Machine-learning estimates, not calculations

{"compound": "SiC", "space_group": "P63mc", "system": "substitutional N on the Si sublattice diffusing with a Si vacancy, q = -1, 4H", "method": "ML-predicted r2SCAN", "diffusion barrier [eV]": 6.26}